Approximate values from a learned model for possibly hypothetical materials:

With ML-r²SCAN, we obtain for TiTaPt14 [P4/mmm] a plasma frequency ωp of 4.40 eV.
Calculations on orthorhombic BiP2PtAu [Amm2, No. 38] with ML-r²SCAN yield a plasma frequency ωp of 4.17 eV.
Calculations on tetragonal Zr-Ni compound Zr3Ni2 [I4/mmm, No. 139] with ML-r²SCAN yield a ħω_p (r²SCAN) of 4.07 eV.
Calculations on trigonal Ce3Si2Ni6Ir4Os2 [P-3m1, No. 164] with ML-r²SCAN yield a ħω_p (r²SCAN) of 2.04 eV.
With ML-r2SCAN+rVV10, we obtain for tetragonal Ba3V6Ge3Te8S4 [I4/mmm, No. 139] a plasma frequency ωp of 1.45 eV.
Calculations on monoclinic Pd-Au-Zn compound PdAu6Zn2 [C2/m, No. 12] with ML-r²SCAN yield a plasma frequency ωp of 6.98 eV.
Calculations on tetragonal titanium palladium antimonide TiPd6Sb [P4/mmm, No. 123] with ML-r²SCAN yield a plasma frequency ωp of 3.09 eV.
Calculations on IrNbZn2 [P4/mmm] with ML-r²SCAN yield a plasma frequency ωp of 5.16 eV.